Predictions of a model fitted to DFT (not calculations)

ML-r2SCAN run on Li2Cu7V3Te12 (P-3) finished: elastic shear modulus = 13 GPa
ML-r2SCAN run on hexagonal MgV2B6 (P6_3/mmc), (0001) slab finished: WF = 3.7 eV
ML-r2SCAN run on La3RhZr (Cmcm) finished: bare plasma frequency ωpl = 2.9 eV
ML-r2SCAN run on Si0.67B0.15P0.14Zr0.04O2 glass (remark: a learned potential made the glass) finished: zero-frequency dielectric constant = 4.1
ML-r2SCAN run on orthorhombic PdSi2O5 (Pnma) finished: elastic shear modulus = 21 GPa
ML-r2SCAN run on orthorhombic NbMnCo (Cmcm), (010) slab finished: WF = 4.2 eV
ML-r2SCAN+rVV10 run on amorphous Ag58B42 oxide (remark: a learned potential made the glass) finished: energy of formation ΔEf = -1.5 eV per atom
ML-r2SCAN run on IrY on amorphous HfO2 (remark: a learned potential made the glass; this method failed a lab check) finished: gate electrode EWF = 3.5 eV
ML-HSE06 run on orthorhombic SrGe2O5 (Pbam), (010) slab, from the bulk band edges finished: ionization energy = 8.6 eV
ML-r2SCAN+rVV10 run on monoclinic CaNd2Ge2Se8 (Cc) finished: bulk modulus = 41 GPa
ML-r2SCAN+U+rVV10 run on FeSeF7 (P-3m1) finished: electron band mass = 13 m_0
ML-r2SCAN run on Ba2Au5Ag5 (Pmmm) finished: bare plasma frequency ωpl = 4.9 eV